These calculated values have been blurred a little, so none is exact.

Turning to Pd (111)/1L-SnO, the approximate r2SCAN+rVV10 unrelaxed interfacial cleavage energy amounts to about 2.02 J/m2.
Approximate r2SCAN+rVV10 puts the unrelaxed interfacial cleavage energy for NiAl (110)/1L-GeSe (remark: the sheet didn't stay whole) at 2.28 J/m2.
Approximate r²SCAN work of separation with slabs frozen at the interface geometry for crystalline Hf3AlC4/amorphous ZrO2, with 4.5 O/nm² at the interface (remark: a learned potential made the glass): about 3.98 J/m2.
What does approximate r²SCAN give for the work of separation with slabs frozen at the interface geometry of Ag3Y on amorphous ZrO2 (remark: a learned potential made the glass)? about 2.9 J/m2.
Note that the approximate r2SCAN+rVV10 unrelaxed interfacial cleavage energy for monolayer Bi2Se3 on Al(111) is about 0.5 J/m2.
In the case of TaSe2/1L-SnSe2, the unrelaxed interfacial cleavage energy from approximate r2SCAN+rVV10 is 0.35 J/m2.
The work of separation with slabs frozen at the interface geometry for MoTi/amorphous ZrO2 (remark: a learned potential made the glass), according to approximate r²SCAN, is about 3.57 J/m2.
Using approximate r2SCAN+rVV10, we find that the unrelaxed interfacial cleavage energy for W (110)/1L-HfS2 (remark: the sheet didn't stay whole) is about 2.36 J/m2.
For Ni3Zn on amorphous SiO2 (remark: a learned potential made the glass), the work of separation with slabs frozen at the interface geometry at the approximate r²SCAN level of theory is 0.61 J/m2.
When Pt (111)/1L-WSi2N4 is treated with approximate r2SCAN+rVV10, the unrelaxed interfacial cleavage energy is 0.53 J/m2.
The approximate r2SCAN+rVV10 unrelaxed interfacial cleavage energy for Ta (100)/1L-SnSe2 (remark: the sheet didn't stay whole) is 6.8 J/m2.
Evaluating the work of separation with slabs frozen at the interface geometry for Cd3Pb/amorphous Al2O3 (remark: a learned potential made the glass) with approximate r²SCAN gives about 0.4 J/m2.
